Properties predicted by machine learning for materials that may not exist:

We ran ML-hybrid DFT (HSE06) on C15H8BrNO2 (space group P-1) and found that its estimated SOC-corrected band gap is 2.77 eV.
We ran ML-r2SCAN+rVV10 on the v_{Ga}⁰ defect in monoclinic Ga₄(As₂S₆)₃ (space group C2) (Ga-rich conditions) and found that its defect formation energy without geometry optimisation is 5.2 eV.
We ran ML-DFT (r2SCAN) on orthorhombic SrLa₂O₄ (space group Pnma) and found that its clamped-ion polarisability is 14.3 Å³ per formula unit.
When Ac2YRh9 (space group R-3m) is calculated with ML-DFT (r2SCAN), the minimum Drude plasma frequency over polarization directions is 3.06 eV.